Estimates for ideal, clean interfaces

{"compound": "orthorhombic TlF(001) with a trigonal CaO2H2(0001) overlayer", "method": "ML-estimated r²SCAN+rVV10", "interfacial work of separation [J/m^2]": 0.33}
{"compound": "tetragonal BaTiO3(100) with a hexagonal NbGe2(10-10) overlayer", "method": "ML-estimated r²SCAN+rVV10", "remark": "this method failed a lab check: work of separation", "interfacial work of separation [J/m^2]": 1.88}
{"compound": "rhombohedral KErTe2(10-14) with a cubic Mo(110) overlayer", "method": "ML-estimated r²SCAN+rVV10", "remark": "this method failed a lab check: work of separation", "interfacial work of separation [J/m^2]": 1.6}
{"compound": "cubic Co(100) with a cubic DyH2(111) overlayer", "method": "ML-estimated r²SCAN+rVV10", "interfacial work of separation [J/m^2]": 2.49}